Estimates, from a fitted model

ML-estimated band-gap energy [eV]
Ca4Pb3SO13, 2.9
Cs2PdSe2, 1.6
SrBaSiS4, 4.1
Mn4Sb2I3, 1.7
H8B16N2 [P-1], 3.7
LiTeO4, 3.6
Zn0.9588Cd0.0612Cu2.06Si0.41Ge0.57Se4, 1.6
Cs9F6O9Pd3Rh, 1.6
Fe2YP3O12, 2.7
BaK2SnS4 [I-42d], 3.3
In3AsSe3 [Cm], 1.2
KSrPSe4, 2.8
Sr4SbPO, 1.5
Ba3BiF3S3, 1.9
CuNbO2, 1.2
Dy2Mo2O5.6S1.4, 0.77
ScPd0.94Ir0.06Sb [F-43m], 0.28
RbGdZnS3, 3.6
K2TiCu2Te4, 1.2
Bi2PO5, 3.4
Ag2Nb4Se4O19, 3.0
FeCl2Te, 2.0
Cu2NbO3(AsO4), 2.8
CrAsS3 [Pnma], 1.1
BaSe3Zr, 1.1
BaTa1.92Ir0.08V2O11, 2.2
Ba0.29Sr1.71ZnWO6, 3.6
Ni0.97Co0.03C2N2, 2.2
La0.8Y0.2Ta3O9, 4.1
Li2NaCeCl6, 3.8
Ba2GdInO5, 3.8
GeS0.98O0.02, 1.6